* rhombohedral TlSb3(SeO4)2(OH)6 (No. 166): ML-r²SCAN+U and HSE06 electronic polarisability 32.9 Å³ per formula unit
* Sn10GePt6W2 (P6/mmm): ML-DFT (r2SCAN) reflectance (550 nm) 56.7 %
* tetragonal PdTeCl (No. 131): ML-DFT (r2SCAN) states at Fermi level 0.255 per eV per atom
* cubic Er2BeO4 (No. 227), 300 K: ML-r²SCAN+rVV10 median free path (heat carriers) 58 nm